Estimates for ideal, clean interfaces

praseodymium(0001)/ZrIr₃(111) by ML-estimated r2SCAN+rVV10 -> W_sep 3.52 J/m^2
titanium aluminide (101)/rhombohedral gallium oxide (0001) by ML-estimated r2SCAN+rVV10 (remark: this method failed a lab check: work of separation) -> W_sep 2.17 J/m^2
nickel carbide (101̄4)/lanthanum tristannide (100) by ML-estimated r2SCAN+rVV10 -> W_sep 3.47 J/m^2
niobium diantimonide (101̄)/actinium oxide (0001) by ML-estimated r2SCAN+rVV10 (remark: this method failed a lab check: work of separation) -> W_sep 0.95 J/m^2
P6/mmm HfB2(10-11) on P4/nmm PaAs2(001) by ML-estimated r2SCAN+rVV10 -> W_sep 2.24 J/m^2
IrGe₄(0001)/lutetium(0001) by ML-estimated r2SCAN+rVV10 -> W_sep 3.76 J/m^2
lanthanum vanadate (001)/indium antimonide (110) by ML-estimated r2SCAN+rVV10 -> W_sep 0.5 J/m^2
cobalt digermanide (110)/Pm(0001) by ML-estimated r2SCAN+rVV10 -> W_sep 3.37 J/m^2
Pm-3m Ti3InN(100) on Cmcm Sr3Sn2O7(100) by ML-estimated r2SCAN+rVV10 (remark: this method failed a lab check: work of separation) -> W_sep 1.57 J/m^2
I-4 Zr3Te(110) on Pnma NaMgF3(010) by ML-estimated r2SCAN+rVV10 (remark: this method failed a lab check: work of separation) -> W_sep 1.04 J/m^2
erbium antimonide (100)/barium calcium tungstate (110) by ML-estimated r2SCAN+rVV10 (remark: this method failed a lab check: work of separation) -> W_sep 1.32 J/m^2
C2/m Ni3Sn4(20-1) on P21/m Ta2Se3(10-1) by ML-estimated r2SCAN+rVV10 -> W_sep 0.69 J/m^2